Estimated by a model fitted to DFT

wurtzite gallium mononitride, silicon dopant on a gallium site complexed with a vacant gallium site; estimated DFT-HSE06 (remark: shallow levels aren't counted); charge-state transition level (0/-) referenced to the VBM: 1.49 eV
monoclinic zirconium(IV) oxide [P21/c], potassium dopant on a zirconium site complexed with a rhenium dopant on a zirconium site; ML-DFT-HSE06 (remark: shallow levels aren't counted); charge-state transition level (4+/3+) referenced to the VBM: 0.37 eV
hafnium(IV) oxide (HfO2) [Pca21], lutetium dopant on a hafnium site complexed with vanadium in an interstitial position; estimated DFT-HSE06 (remark: shallow levels aren't counted); charge-state transition level (3-/4-) referenced to the VBM: 5.88 eV
α-quartz silicon(IV) oxide, iron dopant on a silicon site complexed with a native oxygen interstitial; surrogate DFT-HSE06 (remark: shallow levels aren't counted); charge-state transition level (0/-) referenced to the VBM: 3.12 eV
wurtzite aluminium nitride, gallium dopant on a nitrogen site complexed with a lithium dopant on an aluminum site; estimated DFT-HSE06 (remark: shallow levels aren't counted); charge-state transition level (2+/0) referenced to the VBM: 2.07 eV